Surrogate-model predictions for materials that may not exist:

CaMg$_2$ contact to silicon(100); ML-r2SCAN with HSE06 band edges (remark: this method failed a lab check); n-type SBH 0.2 eV
yttrium monosilicide contact to beryllium telluride (001); ML-r2SCAN with HSE06 band edges (remark: this method failed a lab check); n-type SBH 1.4 eV
ZrOs2 on β-Ga2O3(-201); ML-r2SCAN with HSE06 band edges (remark: this method failed a lab check); n-type SBH -0.1 eV
Hf$_4$CuSi$_4$ contact to gallium nitride (0001); ML-r2SCAN with HSE06 band edges (remark: this method failed a lab check); n-type SBH 0.3 eV